Surrogate-model predictions

[ML-r²SCAN+rVV10] I-42d CdGeAs2(110) on P4mm PbTiO3(100): ideal work of separation = 0.7 J/m^2